ML-r²SCAN+rVV10 predicts that Ir(001) on Mo-ended SrMoO3(001) (cubic perovskite structure) (remark: this method failed a lab check) has an interfacial work of separation of 3.20 J m-2. ML-r2SCAN predicts that LiNiRhGa [P2_1/m] has a formation energy of -0.43 eV per atom. ML-r2SCAN predicts that ScAg4/diamond (111) has an interface energy E_int of 3.08 J m-2. ML-r2SCAN predicts that the (010) facet of LiPtGa2 [Cmce] has an E_vac − E_F of 3.82 eV. ML-r²SCAN+rVV10 with HSE06 band edges predicts that fluorine replacing selenium in Bi2Te2Se [R-3m] (at the allowed chemical potentials that minimize its formation energy) (remark: further charges may be stable) has a formation energy for E_F in the middle of the band gap of 0.77 eV. ML-r²SCAN+U gives Ba6V6P4W6O41 [P21/m] a bulk modulus of 95 GPa. ML-r2SCAN gives the (10-12) facet of LiSrAg2 [P6_3/mmc] an E_vac − E_F of 2.86 eV. ML-HSE06 gives Ag2CdAlF7 [R3] an electronic dielectric constant of 2.42. ML-r2SCAN gives amorphous Ti65Pd35 (remark: a learned potential made the glass; the modulus is about 15% above a fully relaxed glass's) a Young's modulus E of 93 GPa. ML-r2SCAN gives the (113) facet of WTiC [Fmmm] a surface energy of 2.66 J m-2. ML-r²SCAN+rVV10 with HSE06 band edges predicts that Rh(001) on SiC(110) (zinc blende structure) has an n-SBH of 0.93 eV. ML-r²SCAN+rVV10 with HSE06 band edges gives the Sb (0001)/AlPO4 (10−12) (berlinite structure) interface an n-SBH of 2.64 eV. ML-r²SCAN+rVV10 gives molybdenum trisulfide [P-1] a r2SCAN-BTE orientationally averaged lattice thermal conductivity at 300 K in the isotopically pure limit of 19.7 W m⁻¹ K⁻¹. ML-r²SCAN+rVV10 predicts that AsTe [P-3m1] (remark: without LO-TO splitting) has a maximum zone-center phonon frequency (no LO-TO splitting) of 211 1/cm. ML-r2SCAN predicts that PtAu2Zn4 [Cmmm] has a formation energy of -0.30 eV per atom. ML-r²SCAN+rVV10 gives C10H14ClFeN5O5 [P-1] a shear modulus of 8.3 GPa. ML-r2SCAN gives NiSb2/AlGaAs2 (001) an interface energy E_int of 0.92 J m-2. ML-r2SCAN predicts that crystalline WAlN2 on top of SiO2 (remark: a learned potential made the glass; this method failed a lab check) has an effective gate work function φ_m,eff of 4.00 eV. ML-r²SCAN+rVV10 predicts that BaCaCdP2 [Cmc2_1] (remark: without LO-TO splitting) has a maximum zone-center phonon frequency (no LO-TO splitting) of 290 1/cm. ML-r2SCAN gives Y6Ni2Au [Immm] a plasma energy of 1.62 eV. an ML model of a learned potential predicts that amorphous Si69Mg31 oxynitride with 30% N has a density of 2.68 g cm⁻³. ML-HSE06 with spin–orbit coupling gives the junction between GaAs1−xPx (x = 0.0625) and ZnxMg1−xS (x = 0.9375), (110) orientation, at the in-plane lattice constant of GaAs (remark: this method failed a lab check) a valence band offset E_v(GaAs0.9375P0.0625) − E_v(Zn0.9375Mg0.0625S) of 1.46 eV. ML-r²SCAN+rVV10 with HSE06 band edges gives GaS (0001) [P6_3/mmc] grown on PrCuS2 (001) [P2_1/c] (remark: 4f levels left out) a valence band offset E_v(GaS) − E_v(PrCuS2) of -0.51 eV. ML-HSE06 predicts that the (01-12) facet of Ag2Ta4O11 [R-3c] (from the bulk band edges) has an ionisation energy of 7.81 eV. ML-r²SCAN+rVV10 predicts that Ag2Al2TeO3 [C2] has a formation energy of -1.78 eV per atom. ML-r²SCAN+rVV10 predicts that Gd6OsI10 [P-1] has an average electron effective mass of 6.6 m₀. ML-r²SCAN with HSE06 band edges gives F vacancy in ScSnF7 [P21/c] (remark: further charges may be stable) a charge-state transition level (0/1-) referenced to the VBM of 5.78 eV. ML-r2SCAN gives the (010) facet of BaSiN2 [Cmce] an ionisation energy of 1.64 eV. ML-HSEsol gives Mg7BeGa16Te16S16 [C2] a predicted electronic band gap of 2.51 eV. an ML model of a dielectric-dependent hybrid with spin–orbit coupling gives the junction between LaGaxY1−xO3 (x = 0.25) and Sr0.5Ca0.5Sn0.25Ti0.75O3, (001) orientation, at the in-plane lattice constant of PbHf0.75Ti0.25O3 (remark: this method failed a lab check) a valence band offset E_v(LaGa0.25Y0.75O3) − E_v(Sr0.5Ca0.5Sn0.25Ti0.75O3) of -0.03 eV. ML-r²SCAN+rVV10 with HSE06 band edges gives KYS2 (0001) [R-3m] grown on YCuS2 (001) [Pnma] a valence band offset E_v(KYS2) − E_v(YCuS2) of 2.13 eV. ML-r²SCAN+rVV10 predicts that GaTmSe3 [R3m] has a bulk modulus of 39.4 GPa.